Machine-learning estimates, not calculations

[ML-estimated HSE06] 4H-SiC, first-neighbour pair formed by Te occupying one Si site and one Cu atom in an interstitial position: binding energy (positive if they attract) (Fermi level at the conduction band's bottom) = 0.7 eV
[surrogate HSE06] cuprite Cu2O, Mg substituting for Cu adjacent to the F-on-O substitution: binding energy (attraction positive) for F_O(-1) + Mg_Cu(+1) → F_O–Mg_Cu(0) = 1.2 eV
[ML-estimated HSE06] diamond cubic Si, one Si atom in an interstitial position next to one N atom in an interstitial position: binding energy of the pair in charge state -1 = 2.8 eV
[estimated HSE06] wurtzite ZnO, Sn on Zn's site next to interstitial Li: binding energy at E_F = the conduction band's bottom = 0.06 eV